Machine-learning estimates, not calculations

| formula | symmetry | system | method | remark | transition level above valence band (+1/0) [eV] |
|---|---|---|---|---|---|
| polar orthorhombic hafnium oxide | Pca2₁, #29 | silicon incorporated on the hafnium sublattice neighboring tungsten incorporated on the hafnium sublattice (Si_Hf–W_Hf) | ML-HSE06 | shallow levels aren't counted | 3.74 |